Estimated by a model fitted to DFT

surrogate r²SCAN+rVV10 predicts that P63/mcm Ti5Si3(10-10) on Fm-3m Cs2TeCl6(110) (remark: this method failed a lab check: work of separation) has a work of separation of 2.7 J/m².